compound & theory & remark & Φ$_{m}$,eff [eV] \\
\hline
largely disordered Ag$_{3}$Ru deposited on amorphous Al$_{2}$O$_{3}$ & ML-r2SCAN & a learned potential made the glass; this method failed a lab check & 4.45 \\
Ir3Ni on amorphous ZrO2 with 2 O/nm² between them & ML-r2SCAN & a learned potential made the glass; this method failed a lab check & 4.99 \\
Y$_{3}$Tl deposited on amorphous ZrO$_{2}$, interfacial oxygen 2 nm⁻² & ML-r2SCAN & a learned potential made the glass; this method failed a lab check & 3.50 \\
crystalline TaWN$_{2}$ deposited on amorphous SiO$_{2}$ & ML-r2SCAN & a learned potential made the glass; this method failed a lab check & 4.77 \\
crystalline Hf3ZrN4 on amorphous ZrO2 & ML-r2SCAN & a learned potential made the glass; this method failed a lab check & 3.46 \\
OsSi deposited on amorphous Al$_{2}$O$_{3}$ & ML-r2SCAN & a learned potential made the glass; this method failed a lab check & 4.22 \\
TaCd deposited on amorphous ZrO$_{2}$ & ML-r2SCAN & a learned potential made the glass; this method failed a lab check & 3.83 \\
Pd$_{3}$Nb deposited on amorphous Al$_{2}$O$_{3}$ & ML-r2SCAN & a learned potential made the glass; this method failed a lab check & 4.60 \\